Machine-learning estimates, not calculations

{"compound": "silicon", "system": "single Li interstitial next to F occupying one Si site", "method": "ML-estimated HSE06", "remark": "shallow levels aren't counted", "transition level above valence band (+2/+1) [eV]": 0.32}
{"compound": "β-Ga2O3", "system": "N on O's site next to interstitial Fe", "method": "estimated HSE06", "remark": "shallow levels aren't counted", "E(+1/0) − E_VBM [eV]": 2.77}
{"compound": "zinc-blende InP", "system": "arsenic on the indium site paired with phosphorus at an indium site", "method": "ML-predicted HSE06", "remark": "shallow levels aren't counted", "E_C − ε(+3/+2) [eV]": 1.21}
{"compound": "alpha-Al2O3", "space_group": "R-3c", "system": "1NN complex of Mn occupying one Al site with the C-on-O substitution", "method": "estimated HSE06", "binding energy (positive if they attract) (C_O(+6) + Mn_Al(+1) → C_O–Mn_Al(+7)) [eV]": -1.35}
{"compound": "alpha-Ge", "system": "F_i-Li_i pair", "method": "ML-predicted HSE06", "binding energy of the neutral pair [eV]": 1.3}
{"compound": "hafnon (HfSiO4)", "system": "complex of a V_Hf vacancy and a V_Hf vacancy", "method": "ML-predicted HSE06", "energy released by the reaction v_Hf(-2) + v_Hf(-2) → v_Hf–v_Hf(-4) [eV]": 0.5}
{"compound": "bulk 2H-WSe2", "system": "single Cu atom replacing W next to an interstitial Be atom", "method": "estimated HSE06", "energy lowering upon pairing, Cu_W(-2) + Be_i(+2) → Cu_W–Be_i(0) [eV]": 2.17}
{"compound": "molybdenite (MoS2)", "space_group": "P63/mmc", "system": "Sn_Mo-K_i complex", "method": "ML-estimated HSE06", "energy lowering upon pairing, Sn_Mo(-2) + K_i(+1) → Sn_Mo–K_i(-1) [eV]": 0.94}